Estimated by a model fitted to DFT

4H-SiC (P63mc), N on C's site next to Y on Si's site | estimated hybrid DFT (HSE06) | binding energy (positive = bound) for neutral defects: 3.96 eV
monoclinic HfO2 (P21/c), In on Hf's site next to Y on Hf's site | estimated hybrid DFT (HSE06) | binding energy (positive = bound) for neutral defects: 1.06 eV